Calculated results with some random noise added

approximate HSE06 hybrid DFT predicts that a defect pair of lanthanum on the hafnium site and a lithium interstitial (La_Hf–Li_i) in monoclinic hafnium oxide has an association energy (positive if bound) for La_Hf⁰ + Li_i⁺ -> (La_Hf–Li_i)⁺ of 0.6 eV.